1. Ge-Te-As glass (29 at.% Te and 28 at.% As, balance Ge): ML-DFT-r2SCAN (remark: a learned potential made the glass) dielectric constant κ (static) 25.5
2. SiHfBON glass (30.34 at.% Si, 5.06 at.% Hf, 0.72 at.% B, 47.91 at.% O and 15.97 at.% N): ML-DFT-r2SCAN (remark: a learned potential made the glass) dielectric constant κ (static) 6.24
3. Y-H glass (4 at.% H, balance Y, 2.272 g/cm3): ML-DFT-r2SCAN (remark: a learned potential made the glass) dielectric constant κ (static) 15.7
4. aluminum hafnium titanium oxide glass (Hf/(Al+Hf+Ti) = 0.3, Ti/(Al+Hf+Ti) = 0.17): ML-DFT-r2SCAN (remark: a learned potential made the glass) dielectric constant κ (static) 14.5
5. Se-Ge-As-Te glass (21 at.% Ge, 14 at.% As and 9 at.% Te, balance Se): ML-DFT-r2SCAN (remark: a learned potential made the glass) dielectric constant κ (static) 10.2
6. amorphous W81Ge19 oxide: ML-DFT-r2SCAN (remark: a learned potential made the glass) dielectric constant κ (static) 10.0
7. Si$_{0.155}$B$_{0.352}$N$_{0.493}$:H glass (29 at.% H, 1.727 g/cm3): ML-DFT-r2SCAN (remark: a learned potential made the glass) dielectric constant κ (static) 4.60
8. amorphous S29Y29Mg28In14 oxide: ML-DFT-r2SCAN (remark: a learned potential made the glass) dielectric constant κ (static) 11.5